Estimated by a model fitted to DFT

Q: What does ML-estimated HSE06 hybrid DFT give for substitutional Ti on the Si site adjacent to a C antisite on the Si site in 4H-carborundum (remark: shallow levels aren't counted)?
A: The (0/-) acceptor level above the valence band is 2.83 eV.

Q: What does ML-predicted HSE06 hybrid DFT give for N-vacancy-assisted migration of N-site As in hexagonal gallium mononitride [P6$_3$mc, hexagonal] (wurtzite, singly negative)?
A: The migration barrier is 4.39 eV.

Task: estimate the ML-predicted HSE06 hybrid DFT result for Zr migration by the interstitial mechanism in BAs [F-43m] (zinc-blende, charge +1).
Answer: migration barrier 2.93 eV

Task: estimate the ML-predicted HSE06 hybrid DFT result for H on C's site next to interstitial C in C [Fd-3m] (remark: shallow levels aren't counted).
Answer: (0/-) acceptor level below the conduction band 2.28 eV